Sr4Pt2Ag (Cm, no. 8) by ML-PBEsol → formation energy -0.5 eV per atom
YRh/ZnS(110) Schottky junction by ML-r2SCAN → interface energy -0.9 J/m²